Properties predicted by machine learning for real and hypothetical materials (not calculations)

ML-DFT-HSE06 run on CsTa₃O₈ in R3̄m, #166 finished: predicted bandgap = 5.00 eV
ML-r²SCAN+rVV10 run on NiAl(110) grown on K₂Se(111) (remark: this method failed a lab check) finished: interfacial work of separation = 0.36 J m⁻²
ML-DFT-r2SCAN run on BaAsO₃ in Pnma, #62 finished: shear modulus = 20.3 GPa
ML-r²SCAN+rVV10 run on NbCCl₂F₃ in P1̄, #2 finished: predicted bandgap = 1.99 eV
ML-r²SCAN with HSE06's shift run on amorphous Si₁₄.₅Sr₁₂.₅Al₉.₃Ca₄O₅₉.₆ (remark: a learned potential made the glass; this method failed a lab check) finished: predicted optical band gap Eg from the Tauc plot = 5.92 eV
ML-DFT-r2SCAN run on Sc₆PtAs₂ in P6̄2m, #189 finished: compression modulus = 91 GPa
an ML model of a dielectric-dependent hybrid+SOC run on SrZrO₃/LaAlₓSc₁₋ₓO₃ (x = 0.25) heterojunction, strained to LaInO₃ (001) (remark: this method failed a lab check) finished: barrier height for electrons going from SrZrO₃ to LaAl₀.₂₅Sc₀.₇₅O₃ = 0.74 eV
ML-r²SCAN+rVV10 run on Mg3S4 in I4/m finished: ΔHf = -1.34 eV/atom
ML-r²SCAN, from the Fermi surface run on MgAu3 in I4/mmm finished: directionally averaged Drude plasma energy = 7.55 eV
ML-r²SCAN+rVV10 run on Ga₂TeS₂ in I4₁md, #109 finished: shear modulus = 23.8 GPa
an ML model of a dielectric-dependent hybrid+SOC run on β-AlₓIn₁₋ₓGaO₃ (x = 0.5)/β-AlInₓGa₁₋ₓO₃ (x = 0.5) heterojunction, strained to β-In₀.₂₅Ga₁.₇₅O₃ (2̄01) (remark: this method failed a lab check) finished: barrier height for holes going from β-Al₀.₅In₀.₅GaO₃ to β-AlIn₀.₅Ga₀.₅O₃ = 0.19 eV
ML-HSE06 on a learned potential's paths run on BaIn₂O₄ in Pnma, #62, V_Ba migration, ion charge: 2, path: the easiest finished: diffusion barrier = 0.87 eV
ML-r²SCAN+rVV10 run on (0001)-oriented Bi₂Te₂S surface in P6₃mc, #186, from the bulk band edges finished: ionisation energy = 5.34 eV
ML-r²SCAN+rVV10 run on K3AsO4 in P63, neutral O vacancy, O-rich finished: defect formation enthalpy ΔHf = 3.00 eV
ML-DFT-r2SCAN run on HfTiTaNb in P4mm, #99 finished: predicted bandgap = 0.00 eV
ML-r²SCAN+rVV10 with HSE06 band edges run on RbNdS₂(0001)/VFeSb(110) heterostructure, lattice match 2 (remark: 4f levels left out) finished: barrier height for holes going from RbNdS₂ to VFeSb = 0.52 eV